Machine-learning estimates, not calculations

P4/nmm TaMoN(001) on a P42/mnm SnO2(100) substrate by estimated r²SCAN+rVV10 (remark: this method failed a lab check: work of separation) => work of separation 2.2 J/m²
P63mc CdS(11-20) on P4/nmm LaOF(100) by estimated r²SCAN+rVV10 => work of separation 0.6 J/m²
R-3m PtCoO2(0001) on an Ibam Ba2ZnSb2(010) substrate by estimated r²SCAN+rVV10 (remark: this method failed a lab check: work of separation) => work of separation 2.7 J/m²
Tl(0001) on Ta2O5(110) (B-type pentoxide structure) by estimated r²SCAN+rVV10 (remark: this method failed a lab check: a work of adhesion's change between two substrates) => work of separation 0.7 J/m²
Fm-3m NbN(100) on a Cmmm BiTi8O7(010) substrate by estimated r²SCAN+rVV10 => work of separation 2.1 J/m²
TiAl(101)/IrO2(110) (rutile type) by estimated r²SCAN+rVV10 (remark: this method has passed no lab check, and failed one on pairs that react) => work of separation 4.6 J/m²
P-3m1 La2O3(01-11) on P-3m1 CaCd2Sb2(0001) by estimated r²SCAN+rVV10 => work of separation 0.7 J/m²
P4mm PbTiO3(100) on F-43m ZnS(110) by estimated r²SCAN+rVV10 => work of separation 0.7 J/m²